Surrogate-model predictions

formula	method	remark	work of separation [J/m²]
NbIr3(100) on top of ZnSe(110)	ML-r2SCAN+rVV10	this method failed a lab check: work of separation	2.22